Estimated by a model fitted to DFT

Task: estimate the ML-estimated r2SCAN+rVV10 result for I-42d SiO2(101) on Fm-3m SrO(100).
Answer: work of separation 0.92 J/m²

Task: estimate the ML-estimated r2SCAN+rVV10 result for Al (001)/V2C (110) (remark: this method has passed no lab check, and failed one on pairs that react).
Answer: work of separation 3.84 J/m²

Task: estimate the ML-estimated r2SCAN+rVV10 result for P2/c YTaO4(001) on I4/mmm CaO2(001).
Answer: work of separation 0.86 J/m²

Task: estimate the ML-estimated r2SCAN+rVV10 result for Cd (10-10) on top of cubic ZrO2 (111) (remark: this method failed a lab check: work of separation).
Answer: work of separation 0.54 J/m²

Q: What does ML-estimated r2SCAN+rVV10 give for Fm-3m VN(100) on Pm-3m RuAl(110)?
A: The work of separation is 2.89 J/m².

Task: estimate the ML-estimated r2SCAN+rVV10 result for BiOBr (001) on top of PbSe (100).
Answer: work of separation 0.29 J/m²

Task: estimate the ML-estimated r2SCAN+rVV10 result for P63/mcm Zr5Si3(10-10) on Pnma YScO3(100) (remark: this method failed a lab check: work of separation).
Answer: work of separation 2.23 J/m²

Task: estimate the ML-estimated r2SCAN+rVV10 result for MoP (10-10) on top of HgCdTe2 (100) [zincblende (110)] (remark: this method failed a lab check: work of separation).
Answer: work of separation 0.79 J/m²

Q: What does ML-estimated r2SCAN+rVV10 give for Tm (0001) on top of YVO4 (100) (remark: this method failed a lab check: work of separation)?
A: The work of separation is 2.57 J/m².

Task: estimate the ML-estimated r2SCAN+rVV10 result for W (110)/PbF2 (111) (remark: this method failed a lab check: a work of adhesion's change between two substrates).
Answer: work of separation 1.07 J/m²

Q: What does ML-estimated r2SCAN+rVV10 give for Sc5Si3 (0001) on top of Nb (111)?
A: The work of separation is 3.71 J/m².

Task: estimate the ML-estimated r2SCAN+rVV10 result for Sn (100) on top of NaCl (100) (remark: this method failed a lab check: work of separation).
Answer: work of separation 0.25 J/m²

Task: estimate the ML-estimated r2SCAN+rVV10 result for Zn(0001) on AlN(11−20) (wurtzite structure) (remark: this method failed its lab check).
Answer: work of separation 1.27 J/m²

Q: What does ML-estimated r2SCAN+rVV10 give for Rh (110) on top of ScRh3 (100)?
A: The work of separation is 4.44 J/m².

Task: estimate the ML-estimated r2SCAN+rVV10 result for CaTi2O4 (010) on top of WP2 (010).
Answer: work of separation 1.95 J/m²

Task: estimate the ML-estimated r2SCAN+rVV10 result for Fm-3m Co2MnSn(110) on Pbcn V2C(110).
Answer: work of separation 4.26 J/m²

Task: estimate the ML-estimated r2SCAN+rVV10 result for Pm-3m LuMg(110) on R-3m Ba2NF(10-14) (remark: this method failed a lab check: work of separation).
Answer: work of separation 1.12 J/m²

Q: What does ML-estimated r2SCAN+rVV10 give for YGe3 (010) on top of LiF (100) (remark: this method failed a lab check: work of separation)?
A: The work of separation is 0.79 J/m².

Task: estimate the ML-estimated r2SCAN+rVV10 result for Sb2Te (0001) on top of MoB2 (10-14).
Answer: work of separation 1.2 J/m²

Task: estimate the ML-estimated r2SCAN+rVV10 result for LaZn (110) on top of HfSi2 (021).
Answer: work of separation 2.6 J/m²

Q: What does ML-estimated r2SCAN+rVV10 give for Y(0001) on La2SiO5(100) (X1 oxyorthosilicate structure) (remark: this method failed a lab check: a work of adhesion's change between two substrates)?
A: The work of separation is 1.42 J/m².

Q: What does ML-estimated r2SCAN+rVV10 give for TaSb2 (001) on top of CdSnAs2 (110) (remark: this method failed a lab check: work of separation)?
A: The work of separation is 1.89 J/m².

Q: What does ML-estimated r2SCAN+rVV10 give for Fd-3m YIr2(110) on Fm-3m PtIn2(110)?
A: The work of separation is 2.98 J/m².

Q: What does ML-estimated r2SCAN+rVV10 give for YGe3 (010) on top of Ba2PdF6 (100) (remark: this method failed a lab check: work of separation)?
A: The work of separation is 2.51 J/m².